Estimates for ideal, clean interfaces

At the ML-estimated r2SCAN+rVV10 level, Pnma GeS(100) on I23 Bi12GeO20(110) shows a work of separation of 0.35 J/m². At the ML-estimated r2SCAN+rVV10 level, the trigonal BaMg2Sb2(0001)/cubic NaBr(100) interface shows a work of separation of 0.42 J/m². According to ML-estimated r2SCAN+rVV10, the hexagonal CuS(0001)/cubic ZnS(111)A interface (remark: this method failed a lab check: work of separation) has a work of separation of 0.98 J/m². At the ML-estimated r2SCAN+rVV10 level, the orthorhombic Pt2Ge3(001)/tetragonal Zr2Si(101) interface shows a work of separation of 3.14 J/m². At the ML-estimated r2SCAN+rVV10 level, V(110)/TaSi2(0001) (remark: this method has passed no lab check, and failed one on pairs that react) shows a work of separation of 5.54 J/m². At the ML-estimated r2SCAN+rVV10 level, P63mc BeO(0001)A on F-43m CdTe(111)A shows a work of separation of 0.52 J/m². According to ML-estimated r2SCAN+rVV10, Fm-3m Co2FeSi(100) on Pm-3m PrMg(110) has a work of separation of 2.92 J/m². According to ML-estimated r2SCAN+rVV10, the fcc Co(110)/tetragonal Nb5Ge3(110) interface has a work of separation of 4.71 J/m². According to ML-estimated r2SCAN+rVV10, Cd(0001) on Sn-ended CaSnO3(010) (orthorhombic perovskite structure) (remark: this method failed a lab check: a work of adhesion's change between two substrates) has a work of separation of 1 J/m². According to ML-estimated r2SCAN+rVV10, the cubic RbCl(100)/tetragonal Ca4As2O(001) interface has a work of separation of 0.7 J/m². At the ML-estimated r2SCAN+rVV10 level, the α-Ti3SiC2(0001)/trigonal ZrTe2(0001) interface shows a work of separation of 2.15 J/m². According to ML-estimated r2SCAN+rVV10, P63/mmc Mg(0001) on R-3m B6As(0001) (remark: this method failed a lab check: work of separation) has a work of separation of 2.69 J/m². According to ML-estimated r2SCAN+rVV10, the cubic SrHg(110)/orthorhombic PtSi(101) interface has a work of separation of 2.2 J/m². According to ML-estimated r2SCAN+rVV10, the bcc Li(110)/tetragonal W5Si3(101) interface has a work of separation of 2.25 J/m². At the ML-estimated r2SCAN+rVV10 level, Cmc21 BaZnF4(010) on P42/nmc HfO2(100) shows a work of separation of 0.98 J/m². According to ML-estimated r2SCAN+rVV10, the orthorhombic W2C(101)/zircon-type GdVO4(100) interface (remark: this method failed a lab check: work of separation) has a work of separation of 2.07 J/m². According to ML-estimated r2SCAN+rVV10, the hexagonal Pt2Ge(11-21)/tetragonal PdHg(101) interface has a work of separation of 2.47 J/m². At the ML-estimated r2SCAN+rVV10 level, the rhombohedral LaCuO3(01-12)/tetragonal Cs2HgO2(110) interface (remark: this method failed a lab check: work of separation) shows a work of separation of 0.81 J/m². At the ML-estimated r2SCAN+rVV10 level, P63/mmc Hf(10-10) on C2/c BiVO4(11-1) (remark: this method failed a lab check: work of separation) shows a work of separation of 3.28 J/m². At the ML-estimated r2SCAN+rVV10 level, Nb(110)/LaInO3(010) (remark: this method failed a lab check: a work of adhesion's change between two substrates) shows a work of separation of 3.38 J/m². According to ML-estimated r2SCAN+rVV10, Pd(001)/La2O3(0001) (remark: this method failed a lab check: a work of adhesion's change between two substrates) has a work of separation of 1.33 J/m². According to ML-estimated r2SCAN+rVV10, the hexagonal Ti(0001)/monoclinic AlNbO4(110) interface (remark: this method failed a lab check: work of separation) has a work of separation of 2.89 J/m². At the ML-estimated r2SCAN+rVV10 level, the tetragonal Nb5Ge3(101)/hexagonal InGaO3(0001) interface (remark: this method failed a lab check: work of separation) shows a work of separation of 2.77 J/m². According to ML-estimated r2SCAN+rVV10, the trigonal ZrTe2(0001)/cubic AlP(111)A interface (remark: this method failed a lab check: work of separation) has a work of separation of 0.52 J/m². At the ML-estimated r2SCAN+rVV10 level, the antifluorite Ir2P(110)/cubic YB6(110) interface shows a work of separation of 4.2 J/m². According to ML-estimated r2SCAN+rVV10, the rhombohedral GaF3(10-14)/SiO2(100) [P41212] interface has a work of separation of 2.58 J/m². At the ML-estimated r2SCAN+rVV10 level, the rock-salt LaBi(100)/L21 Co2FeAl(111) interface shows a work of separation of 2.29 J/m². At the ML-estimated r2SCAN+rVV10 level, the A15 Nb3Au(111)/hexagonal PdTe(0001) interface shows a work of separation of 3.66 J/m². According to ML-estimated r2SCAN+rVV10, the rhombohedral PdCoO2(01-15)/orthorhombic Ag2BaSnS4(001) interface (remark: this method failed a lab check: work of separation) has a work of separation of 1.34 J/m². According to ML-estimated r2SCAN+rVV10, the CrB-type TaB(010)/tetragonal Sr4As2O(101) interface (remark: this method failed a lab check: work of separation) has a work of separation of 1.57 J/m². At the ML-estimated r2SCAN+rVV10 level, P63/mcm Sc5Ge3(10-10) on P-4m2 InGaAs2(112) [zincblende (110)] (remark: this method failed a lab check: work of separation) shows a work of separation of 2.1 J/m². According to ML-estimated r2SCAN+rVV10, the cubic LaH2(110)/perovskite YScO3(110) interface (remark: this method failed a lab check: work of separation) has a work of separation of 1.42 J/m².